README: all listed values are machine-learned estimates of what the stated method would give and should not be cited as calculations or measurements. Some random noise has been added.

For the dopant segregation energy (best interface site relative to the semiconductor interior, negative if the interface is preferred) of a single Cr interstitial in the interfacial region of RhGe (MnP type)/Ge(001) (remark: an idealized interface), ML-r2SCAN yields -2.7 eV.
The entry for an extra O atom between lattice sites at the interface of Si(001) with an overlayer of BaGe6 (relaxed from COD 4341768) (remark: an idealized interface) records the ML-r2SCAN best-site segregation energy as -0.82 eV.
Next is one Zn atom in an interstitial position at the Si(001) face beneath a layer of amorphous Ga0.9Al0.1O1.5 (remark: an idealized interface; a learned potential made the glass), where ML-r2SCAN puts the interfacial segregation energy at -1.6 eV.
The bulk-to-interface segregation energy that ML-r2SCAN assigns to one P atom in place of a host Si atom at the interface that SiGe(001) forms with Cr3Ge (remark: an idealized interface) is -1.2 eV.
